ML estimates.

Calculations on the (201) face of Ni3Ta4 (space group Cmmm) with ML-RPBE yield an oxygen adsorption energy calculated with the RPBE functional of -2.26 eV. Calculations on the (001) face of GeMo9Si2 (space group Pbca) with ML-RPBE yield a hydrogen adsorption energy calculated with the RPBE functional of -0.60 eV.